MgIn19TeAu18 [P4/mmm]
functional: ML-r2SCAN meta-GGA
resistivity times mean free path along best axis: 11.2 ×10⁻¹⁶ Ω m²

orthorhombic Sr2Te [Pnma, No. 62]
functional: ML-r²SCAN+rVV10
resistivity times mean free path along best axis: 100 ×10⁻¹⁶ Ω m²